{"compound": "monolayer SnSe2 on a TaN (100) electrode", "method": "ML-r²SCAN+rVV10 with HSE06 band edges", "remark": "this method failed a lab check", "n-type Schottky barrier height [eV]": 0.1}
{"compound": "monolayer MoSSe (Se side down) on a ZrC (100) electrode", "method": "ML-r²SCAN+rVV10 with HSE06 band edges", "remark": "this method failed a lab check", "n-type Schottky barrier height [eV]": 0.5}
{"compound": "monolayer WS2 on an Ag (100) electrode", "method": "ML-r²SCAN+rVV10 with HSE06 band edges", "remark": "this method failed a lab check", "n-type Schottky barrier height [eV]": 0.5}
{"compound": "monolayer PtSe2 on a Pt3Sn (111) electrode", "method": "ML-r²SCAN+rVV10 with HSE06 band edges", "remark": "this method failed a lab check", "n-type Schottky barrier height [eV]": 0.9}
{"compound": "monolayer ZrSe2 on a TaC (100) electrode", "method": "ML-r²SCAN+rVV10 with HSE06 band edges", "remark": "this method failed a lab check", "n-type Schottky barrier height [eV]": 0.2}
{"compound": "monolayer TiS3 on a Co (0001) electrode", "method": "ML-r²SCAN+rVV10 with HSE06 band edges", "remark": "this method failed a lab check", "n-type Schottky barrier height [eV]": 0.1}
{"compound": "monolayer SnO on a Cu (100) electrode", "method": "ML-r²SCAN+rVV10 with HSE06 band edges", "remark": "this method failed a lab check", "n-type Schottky barrier height [eV]": 1.6}
{"compound": "monolayer MoSe2 on Rh(100)", "method": "ML-r²SCAN+rVV10 with HSE06 band edges", "remark": "this method failed a lab check", "n-type Schottky barrier height [eV]": 0.9}